None of the values below was calculated or measured; each is a machine-learned estimate of what the named method would yield. Some random noise has been added.

Within estimated HSE06, the binding energy of the complex (neutral pair from neutral constituents, positive = bound) for a S dopant on an O site next to a S dopant on an O site in alpha-aluminum oxide comes to -0.2 eV.
Checked the estimated HSE06 binding energy of the complex for neutral pair from neutral constituents (positive = bound) for S on N's site next to interstitial Nb in wurtzite GaN (P63mc) and got 0.8 eV.
The entry for H on O's site next to interstitial Au in InGaZnO4 (P2/m, an ordered alloy) records the estimated HSE06 complex binding energy (neutral defects, isolated defects minus complex) as about 1.4 eV.
Entry for interstitial Mn next to interstitial Na in zinc-blende ZnSe (F-43m): estimated HSE06 E_bind (positive = bound) for neutral defects = about 0.88 eV.
For the H_S substitutional defect and substitutional phosphorus on the S site side by side in single-layer MoS2, we find the estimated HSE06 pairing energy (isolated neutral defects minus neutral pair, positive if bound) to be about 1.2 eV.
